crystal  space group  theory  estimated band gap Eg [eV]
tetragonal Sc3Na intermetallic  #139  ML-DFT-r2SCAN  0.0
Y3Ru4Ga4  I-43m  ML-DFT-r2SCAN  0.0